Crystal, Space group, Case, Theory, Remark, Result
Ra6Al19Ga5Fe7Sn3, "Pm, monoclinic", -, ML-r²SCAN, without LO-TO splitting, highest optical phonon frequency at Γ 388 cm⁻¹
Al32PN31, "P-1, triclinic", (1-11) surface plane, ML-r²SCAN, -, ionization potential 4.82 eV
Hf2AlC, "P63/mmc, hexagonal", -, ML-r²SCAN, without LO-TO splitting, highest optical phonon frequency at Γ 608 cm⁻¹
La4ZrTa8Tc2Rh, "P-1, triclinic", -, ML-r²SCAN, -, free-carrier plasma frequency 2.74 eV
IrGeO4, "Pnma, orthorhombic", "(010) surface plane, from the bulk band edges", ML-HSE06, -, ionization potential 7.84 eV
A15 Mo, -, dilute Zr solute, ML-r²SCAN, -, E_sol relative to the pure solute element 0.20 eV
RbCdIrCl6, "P312, trigonal", -, ML-r2SCAN+rVV10, -, enthalpy of formation -1.30 eV/atom
CdGa2SiTe6As6, "Pmm2, orthorhombic", -, ML-HSE06, -, predicted band gap 0.82 eV